1. Fddd Sc2S3(001) on Cmc21 ZrGeTe4(010): ML-r2SCAN+rVV10 with HSE06 band edges valence band step from ZrGeTe4 to Sc2S3 -1.0 eV
2. LiBr(100) [Fm-3m] on Ta2O5(100) [C2/c]: ML-r2SCAN+rVV10 with HSE06 band edges valence band step from Ta2O5 to LiBr 1.7 eV
3. CdGeAs2(100) [I-42d] on Si(100) [Fd-3m], coincidence cell 2: ML-r2SCAN+rVV10 with HSE06 band edges valence band step from Si to CdGeAs2 0.2 eV
4. Fm-3m SrF2(111) on Pnma LaAsTe(001): ML-r2SCAN+rVV10 with HSE06 band edges valence band step from LaAsTe to SrF2 -6.3 eV